Properties predicted by machine learning (not first-principles results)

a-Nb21.4Si8.3O70.2
functional: ML-DFT (r2SCAN)
remark: a learned potential made the glass
static dielectric constant: 14.7

Ca (110) [Fm-3m]/CaZrO3 (100) [Pnma] contact
functional: ML-r²SCAN+rVV10 with HSE06 band edges
remark: this method failed a lab check
electron barrier: 0.63 eV

monoclinic SrAsP in C2
functional: ML-DFT (r2SCAN)
static permittivity: 16.0

monoclinic Tl3La2BiS6 in C2/m
functional: ML-r²SCAN+rVV10
energy of formation: -1.32 eV/atom

a-GeAsSbTe (atomic ratio Ge:As:Sb:Te = 7:17:25:51)
functional: ML-r²SCAN+D3
remark: a learned potential made the glass
formation energy: 0.04 eV/atom

hexagonal Ba5V3S12F in P63/m, vacant S site
functional: ML-DD-RSH-CAM
remark: further charges may be stable
transition level above valence band (+1/0): 2.61 eV

Pd (111)/N-ended Ta2N (11−21)
functional: ML-r²SCAN+rVV10
remark: this method failed a lab check
work of separation: 3.05 J/m²

amorphous As76Y24 oxynitride with 40% N
functional: an ML model of a learned potential
density: 4.52 g/cm³

Sr2LaSn6 in Amm2
functional: ML-DFT (r2SCAN)
energy of formation: -0.59 eV/atom

Heusler-type Mn3Si
functional: ML-DFT (r2SCAN)
plasma frequency: 3.60 eV

tetragonal CuCd2AlS4 in I-42m
functional: ML-DFT (r2SCAN)
electronic permittivity by r2SCAN: 5.88

orthorhombic Co2NiGe2 in Pmma
functional: ML-DFT (r2SCAN)
plasma frequency: 3.98 eV

orthorhombic Sr2SnC3 in Pmm2
functional: ML-r²SCAN, from the Fermi surface
mean plasma frequency: 3.57 eV

orthorhombic MnCoAs in Pnma
functional: ML-DFT (r2SCAN)
energy of formation: -0.30 eV/atom

(010)-oriented monoclinic Fe8Co2As surface in C2/m
functional: ML-DFT (r2SCAN)
work function: 4.65 eV

trigonal Ag2SnF6 in P-3m1
functional: ML-r²SCAN+rVV10
estimated band gap: 1.86 eV

triclinic C6H14MgN8O14 in P-1
functional: ML-DFT (r2SCAN)
remark: without LO-TO splitting
top optical phonon: 3685 cm-1

Cu16SeS7O32 in Fddd
functional: ML-hybrid DFT (HSE06)
electronic permittivity: 3.50

trigonal BaSnTeO6 in P312, Sn antisite on the Te site, at the allowed chemical potentials that minimize its formation energy
functional: ML-r²SCAN with HSE06 band edges
remark: further charges may be stable
formation energy with Fermi level in mid gap: 3.43 eV

orthorhombic AlNbO4 in C2221
functional: ML-hybrid DFT (HSE06)
electronic permittivity: 2.60

NaGe3N4 in Aea2
functional: ML-r²SCAN+rVV10
shear modulus: 79 GPa

PbTiO3/K0.5Na0.5Ta0.75Nb0.25O3, pseudomorphic on LaGaO3(001)
functional: an ML model of a dielectric-dependent hybrid + spin-orbit coupling
remark: this method failed a lab check
electron barrier from the first layer into the second: 0.04 eV

(11-21)-oriented hexagonal ThRh3Sn2 surface in P6/mmm
functional: ML-DFT (r2SCAN)
surface energy: 1.25 J/m2

W in Pm-3n, dilute Au solute
functional: ML-DFT (r2SCAN)
heat of solution from its element: 1.41 eV

monoclinic La2AlS4Cl in C2/m
functional: ML-r²SCAN+rVV10
mean electron mass: 0.90 m_e

(001)-oriented monoclinic Ba3B6O11F2 surface in P21, from the bulk band edges
functional: ML-hybrid DFT (HSE06)
ionization energy: 6.82 eV

Ni (111) contact to ML Sb2Te3
functional: ML-r²SCAN+rVV10
unrelaxed work of separation: 1.55 J/m²

Se in the Au matrix (T = 800 K)
functional: ML-DFT (r2SCAN)
free energy of segregation to grain boundaries: -0.45 eV

Hf (0001) contact to ML WSi2N4
functional: ML-r²SCAN+rVV10
unrelaxed work of separation: 0.31 J/m²

TaV2 on BP(110)
functional: ML-DFT (r2SCAN)
interface energy: 0.63 J/m²

LaPtAu2 in C2/c
functional: ML-DFT (r2SCAN)
phonon-limited resistivity at 300 K: 31.0 μΩ cm

monoclinic K3SnTe3 in P21/c
functional: ML-r²SCANh
static permittivity: 9.4